Surrogate-model predictions

Q: What does ML-estimated HSE06 give for the Cd_Si-Zr_Si complex in α-quartz SiO2 (remark: shallow levels aren't counted)?
A: The ε(0/-1) above the valence band maximum is 2.27 eV.

Q: What does ML-predicted HSE06 give for a nearest-neighbor pair of Sn in place of one Al atom and Mg replacing an Al atom in wurtzite AlN (remark: shallow levels aren't counted)?
A: The ε(+1/0) referenced to the valence band edge is 0.23 eV.

Q: What does surrogate HSE06 give for a F_i interstitial beside a sodium atom occupying a tin site in alpha-SnO (P4/nmm) (remark: shallow levels aren't counted)?
A: The thermodynamic -1/-2 level above the valence band is 0.42 eV.

Q: What does ML-HSE06 give for a nearest-neighbor pair of a K_i interstitial and C replacing an O atom in monoclinic HfO2 (remark: shallow levels aren't counted)?
A: The position of the +2/0 level above the VBM is 2.72 eV.

Q: What does ML-predicted HSE06 give for Al on Si's site next to interstitial Cu in hafnon, HfSiO4 (remark: shallow levels aren't counted)?
A: The thermodynamic 0/-2 level above the valence band is 6.19 eV.

Q: What does ML-HSE06 give for a Co atom at an interstitial site beside P on the Si site in diamond cubic Si (Fd-3m) (remark: shallow levels aren't counted)?
A: The position of the +2/+1 level above the VBM is 0.6 eV.

Task: estimate the ML-HSE06 result for a complex of Ag replacing a Ge atom and N at a Si site in zinc-blende SiGe (F-43m) (an ordered alloy) (remark: shallow levels aren't counted).
Answer: (+1/0) level measured from the valence band maximum 0.01 eV

Task: estimate the ML-predicted HSE06 result for a single Co interstitial with an extra Fe atom between lattice sites as its nearest neighbour in θ-Al2O3 (remark: shallow levels aren't counted).
Answer: +1/0 charge-state transition energy above the VBM 5.46 eV